Estimated by a model fitted to DFT

We ran ML-HSE06 on interstitial W (W_i) diffusion in 4H-CSi [P63mc] (2+ charge state) and found that its migration barrier is 2.54 eV.